Sr2DyNpBN5 (space group #10); ML-r2SCAN shifted to the HSE06 gap; onset of direct absorption at 10 per μm: 2.45 eV
CaMo2P2 (space group #139); ML-r²SCAN; lowest plasmon: 19.0 eV
La3Sc2InMo6O24 (space group #6); ML-r2SCAN+U; volume: 13.5 Å³ per atom
In6PdRu2W3 (space group #11); ML-r2SCAN+rVV10; cohesive energy: 4.86 eV/atom
Ba4Hf3O10 (space group #139); ML-r²SCAN; longitudinal sound speed: 5.69 km/s
BaSr2Ti2H14 (space group #139), at 300 K; ML-r²SCAN; frequency below which heat is carried (90%): 140 cm-1
Dy5Lu5Ga6CN (space group #186); ML-r²SCAN; resistivity times mean free path: 51.7 ×10⁻¹⁶ Ω m²
ZnMgS2 (space group #33), (100) surface, from the bulk band edges; ML-HSE; electron affinity: 3.02 eV
Ni2MoGa (space group #123); ML-r²SCAN; elastic constant (C13): 185 GPa
La24In7AlO48 (space group Cm), at 300 K; ML-r²SCAN; median lifetime (heat carriers): 17.3 ps
Sr2GaAlO5 (space group Pna21); ML-r²SCAN; hole polaron binding: 365 meV
Zr6RuPt (space group #139); ML-r²SCAN; hydrostatic bulk modulus: 125 GPa
Sc10Ge3Si3 (space group #189); ML-r²SCAN; states at Fermi level: 0.535 per eV per atom
cuspidine-type Nd4Al2O9; ML-r2SCAN shifted to the HSE06 gap; birefringence at long wavelengths: 0.0166
Sc2CoNiPd (space group #44); ML-r²SCAN; Curie Weiss temperature: 189 K
C4H8I2NiO2 (space group #15); ML-r2SCAN+rVV10; universal anisotropy index: 2.34